ML estimates for materials that may not exist.

crystal, theory, remark, energy of formation [eV/atom]
glassy Al0.87Ti0.07Nb0.06O1.595, ML-r2SCAN+rVV10, a learned potential made the glass, -3.21
glassy Si0.55Sc0.45OxNy (N/(N+O) = 0.33), ML-r2SCAN+rVV10, a learned potential made the glass, -2.66
amorphous Zn54Sb33Nb13 oxide, ML-r2SCAN+rVV10, a learned potential made the glass, -1.82
amorphous Si52B31N17 at 2.450 g/cm³, ML-r2SCAN+rVV10, a learned potential made the glass, -0.05
glassy Al0.55B0.45OxNy (N/(N+O) = 0.25), ML-r2SCAN+rVV10, a learned potential made the glass, -2.41
amorphous Al48Si39Li9Sr4 oxide, ML-r2SCAN+rVV10, a learned potential made the glass, -3.07
amorphous Si80Y20 oxide, ML-r2SCAN+rVV10, a learned potential made the glass, -3.13
amorphous Ge46S30Te24, ML-r2SCAN+rVV10, a learned potential made the glass, -0.07
amorphous Te61Si31Ge8 oxide, ML-r2SCAN+rVV10, a learned potential made the glass, -1.69
amorphous Pb45Sn35Ba20 oxide, ML-r2SCAN+rVV10, a learned potential made the glass, -1.83
amorphous Ge12Se30Te58, ML-r2SCAN+rVV10, a learned potential made the glass, 0.03
amorphous Si68Nb26Zr6 oxide, ML-r2SCAN+rVV10, a learned potential made the glass, -2.96
amorphous Zn55Sn34Mg11 oxide, ML-r2SCAN+rVV10, a learned potential made the glass, -1.78
amorphous Si40Al21B20Y19 oxide, ML-r2SCAN+rVV10, a learned potential made the glass, -3.11
glassy Ti0.74Te0.26O2, ML-r2SCAN+rVV10, a learned potential made the glass, -2.71
amorphous TiO2-P2O5-ZnO (molar ratio 62.1:13:24.9), ML-r2SCAN+rVV10, a learned potential made the glass, -2.83
glassy Ge4Se5Te91, ML-r2SCAN+rVV10, a learned potential made the glass, 0.12
glassy B0.56Al0.44OxNy (N/(N+O) = 0.33), ML-r2SCAN+rVV10, a learned potential made the glass, -2.19
glassy Sr0.66Lu0.26Si0.08O1.21, ML-r2SCAN+rVV10, a learned potential made the glass, -3.25
amorphous B69Fe16Ge15 oxide, ML-r2SCAN+rVV10, a learned potential made the glass, -2.34
glassy Al0.74B0.17Zn0.09OxNy (N/(N+O) = 0.5), ML-r2SCAN+rVV10, a learned potential made the glass, -2.04
glassy As23Ge13Sb4Te60, ML-r2SCAN+rVV10, a learned potential made the glass, 0.09
glassy Ag6Sb30Se64, ML-r2SCAN+rVV10, a learned potential made the glass, -0.12
glassy Si0.73Al0.2P0.07O1.935, ML-r2SCAN+rVV10, a learned potential made the glass, -2.95
glassy Si0.85Zr0.15OxNy (N/(N+O) = 0.58), ML-r2SCAN+rVV10, a learned potential made the glass, -1.87
glassy Ti0.48Ba0.34Nb0.18O1.75, ML-r2SCAN+rVV10, a learned potential made the glass, -3.30
glassy Nb0.39B0.37Bi0.24O1.89, ML-r2SCAN+rVV10, a learned potential made the glass, -2.43
glassy Al11Se10Te79, ML-r2SCAN+rVV10, a learned potential made the glass, -0.05
glassy Al0.49La0.36Hf0.15O1.575, ML-r2SCAN+rVV10, a learned potential made the glass, -3.53
amorphous Ga41Al36Zn18Si5 oxide, ML-r2SCAN+rVV10, a learned potential made the glass, -2.43
glassy Si0.48C0.25N0.23H0.04 (density 2.497 g/cm³), ML-r2SCAN+rVV10, a learned potential made the glass, -0.24
glassy Lu0.46Al0.35Pb0.19O1.405, ML-r2SCAN+rVV10, a learned potential made the glass, -3.16